Surrogate-model predictions

surrogate HSE06 run on monoclinic HfO2, F on O's site next to interstitial Be finished: binding energy (Fermi level at the conduction band's bottom) = 0.99 eV